At the ML-r2SCAN level, cubic LiTi2O4 in Fd-3m, #227 shows an estimated bandgap energy of 0.00 eV.
At the ML-r²SCAN with HSE06 band edges level, O on As's site in ZnAs2 in P21/c (in the growth that favours it most) (remark: further charges may be stable) shows a formation energy ΔE_f with the Fermi level at the center of the bandgap of 2.00 eV.
According to ML-r²SCAN+rVV10 with HSE06 band edges, MoTe2 monolayer in contact with Pt3Sn (111) (remark: this method failed a lab check) has a barrier height Φ_Bn of 0.67 eV.
According to ML-r2SCAN, NaLaSe2 in I41/amd (remark: without LO-TO splitting) has a highest optical phonon frequency at Γ of 172 cm⁻¹.
According to an ML model of a dielectric-dependent hybrid + spin-orbit coupling, the β-(AlxGa1−x)2O3 (x = 0.625)/β-Al1.25In0.25Ga0.5O3 interface, (−201) orientation, at the in-plane lattice constant of β-Ga2O3 (remark: this method failed a lab check) has a VBO (β-Al1.25Ga0.75O3 relative to β-Al1.25In0.25Ga0.5O3) of -0.17 eV.
At the ML-PBEsol level, a (10-2) slab of monoclinic U2Ti3Si4 in P2_1/c, #14 shows an E_vac − E_F of 3.60 eV.
At the ML-r²SCAN with HSE06 band edges level, a CrSi/Si (110) Schottky contact (remark: this method failed a lab check) shows a barrier height Φ_Bn of 0.49 eV.
According to ML-r2SCAN, rhombohedral LuCd2SbO6 in R3, #146 has a static dielectric constant ε_0 of 15.0.
At the ML-r2SCAN level, orthorhombic Sr2WO5 in Cmcm, #63 shows an electronic contribution to the dielectric constant of 3.54.
At the ML-GW (G₀W₀@r²SCAN) level, monoclinic PaCl5 in C2/c, #15 shows an estimated bandgap energy of 5.33 eV.
At the ML-r²SCAN+U level, triclinic BaBe2Cu9O12 in P-1, #2 shows an effective mass of a hole (m*_h) of 3.04 mₑ.
According to ML-r2SCAN, monoclinic K6Y4PuBiO12 in P2_1, #4 has an estimated bandgap energy of 1.19 eV.